Throughout this document, values are a machine-learned model's estimates of what the named functional would produce, not calculations or measurements. Some random noise has been added.

Property: interface segregation energy (lowest-energy interface site minus semiconductor bulk site); system: an extra W atom between lattice sites at an interface site in the PtAl2/Ge(001) stack (remark: an idealized interface); surrogate r2SCAN value: about -3.7 eV.
Modelling a single C vacancy paired with Cu at a site normally held by Si at nearest-neighbour distance in 4H-SiC with surrogate HSE06, one finds that the binding energy (drop in energy from two distant neutral defects to one neutral pair) is 4.7 eV.
According to surrogate HSE06, the binding energy (neutral pair relative to its separate neutral parts, positive if bound) for an interstitial Cl atom next to a single Se atom replacing O in wurtzite BeO equals about 0.25 eV.
Applied to the Co interstitial and an interstitial S atom in adjacent positions in the SiGe lattice (remark: all defects neutral), surrogate HSE06 gives the defect-defect binding energy as 1.56 eV.
Turning to Co(0001) on WSi2(001) (molybdenum disilicide structure) with a sheet density of 1.1e15 O atoms per cm² trapped beneath the film (remark: this method has passed no lab check, and failed one on pairs that react), the surrogate r2SCAN+rVV10 relaxed work of separation amounts to about 1.55 J/m2.
The dopant segregation energy that surrogate r2SCAN assigns to F at an interstitial site at the boundary between Ge(001) and a film of amorphous Ho0.7Si0.3O1.41N0.16 (remark: an idealized interface; a learned potential made the glass) is -2.61 eV.
